Estimates from a network trained on simulations (not calculations):

With ML-r²SCAN, we obtain for amorphous Zn59Sn31Hf10 oxide (remark: a learned potential made the glass) a zero-frequency dielectric constant of 15.1. Calculations on Al2O3–Ta2O5–SiO2 glass (40.5 mol% Al2O3, 39.6 mol% Ta2O5, 19.8 mol% SiO2) with ML-r²SCAN (remark: a learned potential made the glass) yield a zero-frequency dielectric constant of 10.9.